monolayer PtS2 on Cd(0001) was studied in ML-r²SCAN+rVV10 with HSE06 band edges (remark: this method failed a lab check), where its electron barrier equals 0.62 eV.
monolayer HfSe2 on CoSi2(110) was studied in ML-r²SCAN+rVV10 with HSE06 band edges (remark: this method failed a lab check), where its electron barrier equals 0.30 eV.
Within ML-r²SCAN+rVV10 with HSE06 band edges, MoSSe monolayer (S side down)/Cd (101̄0) (remark: this method failed a lab check) is found to have an electron barrier of 0.27 eV.
monolayer GaSe on Bi(0001) was studied in ML-r²SCAN+rVV10 with HSE06 band edges (remark: this method failed a lab check), where its electron barrier equals 0.64 eV.